At the ML-r2SCAN+rVV10 level, CsDyErMgNi (P4/m) shows a K0 of 23.1 GPa. At the ML-r2SCAN meta-GGA level, monoclinic Si4Ta3V (Pm, No. 6) shows a K0 of 198 GPa. According to ML-r2SCAN meta-GGA, hexagonal AsC2Ta3 (P63/mmc, No. 194) has a K0 of 262 GPa. According to ML-r2SCAN+U, Au2MnTiO4 (P21) has a K0 of 133 GPa. According to ML-r2SCAN meta-GGA, BiNbO4 (I41/amd) has a K0 of 112 GPa. At the ML-r2SCAN+U level, orthorhombic FInMoO4 (Immm, No. 71) shows a K0 of 64 GPa. According to ML-r2SCAN meta-GGA, triclinic BaCe3Na6S12Sr2 (P-1, No. 2) has a K0 of 40.3 GPa. According to ML-r2SCAN meta-GGA, orthorhombic NiPt2Ta (Pmmn, No. 59) has a K0 of 269 GPa.